Estimates for ideal, clean interfaces

[ML-r2SCAN+rVV10] Tl (0001) coating on tugarinovite-structured MoO₂ (010) (remark: this method has passed no lab check, and failed one on pairs that react): work of separation = 0.7 J/m²
[ML-r2SCAN+rVV10] film of Hf (10-11) [P6₃/mmc] on AgScO₂ (0001) [R-3m] (remark: this method failed a lab check: work of separation): work of separation = 4 J/m²
[ML-r2SCAN+rVV10] film of ZnWO₄ (010) [P2/c] on SiO₂ (10-11) [P3₂21]: work of separation = 1.6 J/m²
[ML-r2SCAN+rVV10] film of Y₃Ge₅ (011) [Fdd2] on Zr (0001) [P6₃/mmc]: work of separation = 3.1 J/m²
[ML-r2SCAN+rVV10] P63/mmc Ta2AlC(0001) on P-3m1 Ti2O(01-11): work of separation = 4.3 J/m²
[ML-r2SCAN+rVV10] film of GaSe (0001) [P-6m2] on PbSe (111) [Fm-3m]: work of separation = 0.2 J/m²
[ML-r2SCAN+rVV10] Zn (0001) coating on FeSi-structured CoSi (110) (remark: this method has passed no lab check, and failed one on pairs that react): work of separation = 1.8 J/m²
[ML-r2SCAN+rVV10] film of Ga₂AsP (100) [P-4m2] [zincblende (110)] on GdTaO₄ (001) [P2/c]: work of separation = 0.7 J/m²